Estimates from a network trained on simulations for known or invented materials (not first-principles results).

## AgSc3As2S2 (space group P-4m2), 300 K
ML-r²SCAN+rVV10 results
heat capacity weighted anharmonic linewidth percent of frequency: 2.80

## LiZr3C4 (lithium zirconium carbide) (space group Cmmm)
ML-DFT (r2SCAN) results
interband ε2 (2 eV): 11.1

## SrRu3O12 (strontium ruthenium oxide) (space group R3c)
ML-DFT (r2SCAN) results
magnetic moment: 0.104 μB per atom

## Tl2HgGeSeO3 (space group Cm), Cl on O's site
ML-DD-RSH-CAM results
remark: further charges may be stable
transition level below conduction band (+1/0): 0.30 eV

## La3O4W (space group P4/mmm)
ML-DFT (r2SCAN) results
interband ε2 (3 eV): 3.52

## C10H10OSe (space group P-1)
ML-r²SCAN+SOC results
conduction spin splitting: 0.0 meV

## Y2Am2Cu2Ge3C3 (space group P6/mmm)
ML-DFT (r2SCAN) results
elastic constant (C11): 206 GPa